Estimated by a model fitted to DFT

Calculations on the interstitial Cr atom carrying total charge +3 in 4H-SiC with estimated r2SCAN yield a kinetic barrier to long-range diffusion of 2.84 eV.